Estimates, from a fitted model

# ML-estimated Young modulus [GPa]; ML-estimated melting temperature [kelvins]; ML-estimated thermal conductivity [W/(m K)]; ML-estimated volume per atom [Å³]; ML-estimated formation enthalpy per atom [eV/atom]
Co<sub>1.65</sub>Fe<sub>1.35</sub>Si is 233, 1500, 41.4, 11.23, -0.36
V<sub>0.6</sub>Cr<sub>0.4</sub>C<sub>0.98</sub> is 410, 2300, 19.7, 9.01, -0.36
Ta<sub>0.4</sub>V<sub>0.6</sub>C is 492, 3100, 25.9, 9.99, -0.63
Fe<sub>0.92</sub>Ir<sub>0.08</sub>Si<sub>2</sub> is 285, 1600, 11.2, 12.59, -0.34
V<sub>3</sub>AlC is 235, 1900, 19.8, 12.42, -0.44
Co<sub>5</sub>Ge<sub>3</sub> is 203, 1300, 8.4, 12.10, -0.20
Ag<sub>2</sub>S<sub>0.94</sub>Se<sub>0.06</sub> (#14) is 26.9, 1000, 0.308, 19.23, -0.12
Gd<sub>0.01</sub>Tm<sub>0.99</sub> is 73, 1800, 11.2, 30.3, -0.08
Ti2SiGe (P63/mmc) is 209, 1900, 18.0, 15.59, -0.70
Ti<sub>0.96</sub>Ni<sub>0.04</sub>B<sub>1.97</sub> is 562, 3300, 89, 8.55, -1.1
SrB2 is 176, 2100, 34.3, 14.99, -0.27
Ti<sub>3</sub>Si<sub>0.1</sub>Ge<sub>0.9</sub>C<sub>2</sub> is 320, 2500, 35.1, 12.23, -0.9
Ga<sub>4</sub>V<sub>2</sub>Eu is 151, 1400, 6.8, 17.34, -0.40
Ca<sub>0.36</sub>Na<sub>0.64</sub>Ru<sub>2</sub>As<sub>2</sub> (#139) is 111, 1500, 9.7, 17.63, -0.50
Ga<sub>3</sub>Mn<sub>5</sub> is 155, 1300, 9.2, 13.83, -0.19
GdMo (#221) is 85, 1600, 15.5, 22.6, 0.05
Zr0.89W0.11C is 415, 3300, 20.5, 12.73, -1.0
La<sub>0.88</sub>Bi<sub>0.12</sub>Co<sub>1.91</sub>As<sub>2</sub> is 140, 1600, 10.6, 17.47, -0.74
Nb<sub>0.8999</sub>Mn<sub>0.0091</sub>B<sub>2</sub> is 542, 3300, 84, 8.96, -0.73
Ti<sub>3</sub>Al<sub>0.9</sub>Fe<sub>0.2</sub>C<sub>1.8</sub> is 292, 2300, 24.1, 12.71, -0.8
Hf<sub>0.72</sub>Ta<sub>0.28</sub>Te<sub>2</sub> is 49.2, 1600, 1.92, 28.5, -0.78
WHfTiC<sub>3</sub> is 480, 3100, 16.9, 10.99, -0.76
Gd0.5336Er0.1334Yb0.667Lu0.667Si2O7 is 181, 2100, 4.01, 12.70, -3.5
Sr3VSbIr3O14 is 106, 1500, 1.56, 13.48, -2.0